# ML estimates for real and hypothetical materials (not calculations)

K<sub>2</sub>BaNb<sub>2</sub>O<sub>7</sub> (No. 139)
functional: ML-r2SCAN+rVV10
m<sub>e</sub>*: 0.49 m₀

amorphous indium silicon germanium oxide (In<sub>0.77</sub>Si<sub>0.19</sub>Ge<sub>0.04</sub>O<sub>1.615</sub>)
functional: ML-r2SCAN+rVV10
remark: a learned potential made the glass
mass per unit volume: 5.97 g/cc

C8H7BrO (Cc)
functional: ML-r2SCAN+rVV10
enthalpy of formation: -0.10 eV atom⁻¹

ScAs3Se6 (Pmn21), interstitial As
functional: ML-r2SCAN+rVV10 with HSE06 band edges
remark: further charges may be stable
charge-state transition level (+1/0) referenced to the VBM: 1.06 eV

Mg<sub>3</sub>HfZr<sub>12</sub> (No. 123)
functional: ML-r2SCAN
enthalpy of formation: 0.04 eV atom⁻¹

a-AlZrON (28.9 at.% Al, 11.2 at.% Zr, 47.9 at.% O and 12 at.% N)
functional: ML-r2SCAN with HSE06's shift
remark: a learned potential made the glass; this method failed a lab check
predicted optical band gap E<sub>g</sub> from the Tauc plot: 4.25 eV

KNb<sub>2</sub>O<sub>4</sub> (No. 57), neutral oxygen vacancy, O-rich
functional: ML-r2SCAN
E<sub>f</sub>: 5.69 eV

Y<sub>2</sub>Mn<sub>3</sub>Al<sub>9</sub> (No. 63), Al–Y antisite pair, charge: 0
functional: ML-r2SCAN
total energy change on exchanging the positions of two nearby atoms: 1.89 eV